Machine-learning estimates, not calculations

Calculations on the YB2(10-10)/HfSi2(010) interface with surrogate r2SCAN+rVV10 yield a work of separation of 4.01 J/m². With surrogate r2SCAN+rVV10, we obtain for Na(110) on WC-ended W2C(110) (ζ-Fe2N structure) (remark: this method has passed no lab check, and failed one on pairs that react) a work of separation of 1.52 J/m². Calculations on the Zr2Si(211)/SrZnF4(101) interface with surrogate r2SCAN+rVV10 (remark: this method failed a lab check: work of separation) yield a work of separation of 1.87 J/m². With surrogate r2SCAN+rVV10, we obtain for the Ni2B(101)/SrTe(100) interface (remark: this method failed a lab check: work of separation) a work of separation of 1.25 J/m². With surrogate r2SCAN+rVV10, we obtain for the interface between Re(0001) and ZnTiO3(10−14) (remark: this method failed a lab check: a work of adhesion's change between two substrates) a work of separation of 1.75 J/m². With surrogate r2SCAN+rVV10, we obtain for the interface between TiAl(101) and PbF2(111) (remark: this method failed a lab check: a work of adhesion's change between two substrates) a work of separation of 1.32 J/m². With surrogate r2SCAN+rVV10, we obtain for the YCu5(10-10)/Sb2Te2Se(0001) interface (remark: this method failed a lab check: work of separation) a work of separation of 1.72 J/m². With surrogate r2SCAN+rVV10, we obtain for the PtSi(100)/monoclinic Al2O3(100) interface (remark: this method failed a lab check: work of separation) a work of separation of 0.61 J/m². With surrogate r2SCAN+rVV10, we obtain for P63/mmc C(0001) on C2/m Nb6C5(11-1) a work of separation of 1.22 J/m². Calculations on the ZrPtGe(001)/Pt2Si3(0001) interface with surrogate r2SCAN+rVV10 yield a work of separation of 3.3 J/m². Calculations on the Ni3Si(110)/W5Si3(110) interface with surrogate r2SCAN+rVV10 yield a work of separation of 5.55 J/m². With surrogate r2SCAN+rVV10, we obtain for I41/amd YPO4(100) on Pnma TaVO5(010) a work of separation of 0.94 J/m².